Crystal, Symmetry, Method, Electronic contribution to the dielectric constant
K2Lu4PuTlO12, Fm-3m, ML-HSE06 hybrid DFT, 4.30
Ba2Ag2SeSF2, P4mm, ML-r2SCAN meta-GGA, 4.93
Al2PaO4N, Pnma, ML-r2SCAN meta-GGA, 4.88
CoMnSeO6, C2/c, ML-HSE06 hybrid DFT, 6.13
LaMgMnAsSe6, P21, ML-r2SCAN+U and HSE06, 8.8
Ba6AlN5, P63/mcm, ML-r2SCAN meta-GGA, 6.55
SrSc2S4, Pnnm, ML-HSE06 hybrid DFT, 5.90
CuFeAlO4, P21, ML-r2SCAN+U and HSE06, 4.28